ML-r2SCAN with spin–orbit coupling predicts that B₂₈H₂₆Se₄S₄ (P1̄) has a coefficient α of the linear-in-k spin splitting in the conduction band of 0.0000 eV Å.

ML-r2SCAN gives Ra₂SrNi₆Bi₂P₈ (C2) a Fermi-surface rms average of vF of 3.59 ×10⁵ m/s.